Estimates, from a fitted model

For each compound: ML-estimated high-frequency dielectric constant; ML-estimated energy gap [electron volts]; ML-estimated bulk modulus [GPa]; ML-estimated Debye temperature Θ_D [K]; ML-estimated formation enthalpy per atom [eV/atom]
Cs4CdP2: 5.2 1.39 15 123 -0.47
KSrH6O5: 2.39 5.98 27 340 -1.58
Al2SnBr6O: 3.37 4.02 12 133 -1.47
LiBrO3: 3.01 5.66 30 322 -0.74
TbCoO2.882N0.1: 4.71 1.80 170 420 -2.64
palladium magnesium niobium oxide Pd1.83Mg0.8Nb1.2O6.39: 6.4 1.65 160 430 -1.89
VS1.8Se0.2: 16.3 0.43 56 321 -0.95
NBr: 3.75 3.26 7.5 117 0.23
thallium indium nitride TlInN2: 8.9 0.66 120 298 0.27
potassium germanide KGe3: 13.9 0.88 31 253 -0.15
MgGeAs2 (I-42d): 9.6 1.50 63 296 -0.34
neodymium hafnium gallium oxide NdHfGa3O8: 3.69 4.62 150 435 -2.91
DySe4Ta: 9.5 0.90 49 194 -1.34
yttrium niobium selenide YNbSe4: 9.5 1.02 53 229 -1.32
InP0.7Sb0.3: 11.2 0.82 62 261 -0.27
Cl3In: 3.16 5.10 13 166 -1.40
Sb1.61In0.39Se3: 15.9 1.00 36 180 -0.31
Sr2MgP2O8: 2.62 7.22 80 473 -3.20
Te3Ge4O: 21.6 0.68 30 195 -0.36
Yb3NiInSe7: 9.2 0.85 61 211 -1.37
K3Tl2B2F11: 2.16 5.96 22 195 -2.82
PrCdAsO: 9.5 1.70 80 281 -1.89
calcium thallium chromium oxide Ca3Tl4Cr2O11: 5.2 1.86 120 317 -1.98
In0.91Ga0.09N: 6.8 1.10 130 399 -0.14